Estimates, from a fitted model

For each compound: ML-estimated formation enthalpy [eV/atom]; ML-estimated atomic volume [Å³/atom]
La₀.₉Zr₂.₁C₁.₉₅, -0.80, 17.68
CaH₄SeO₆, -1.5, 10.94
Ag₂HRhO₃, -0.64, 11.72
HWN₂, -0.25, 9.68
Nd₃K₉AsBr₂₁, -1.9, 34.3
Na2TiO3, -2.7, 13.04
PbIr₆NiYEu₃, -0.54, 19.12
KPd, -0.03, 29.1